Surrogate-model predictions for materials that may not exist.

| compound | space group | method | ionization potential (IP) [eV] |
|---|---|---|---|
| (210)-oriented Cd4BeS5 surface | I-4 | ML-r2SCAN meta-GGA | 6.4 |